Calculated results with some random noise added

formula; space group; case; functional; remark; result
monoclinic HfO2; -; 1NN complex of one Sn atom in place of a host Hf atom with an interstitial F atom; approximate HSE06; Sn_Hf–F_i can rearrange into a lower defect; thermodynamic charge transition level (0/-1) from the valence band 0.74 eV
diamond cubic Si; Fd-3m; interstitial carbon beside arsenic in place of one silicon atom; approximate HSE06; -; binding energy (positive if they attract) (As_Si(+1) + C_i(-1) + e⁻ → As_Si–C_i(-1)) 1.05 eV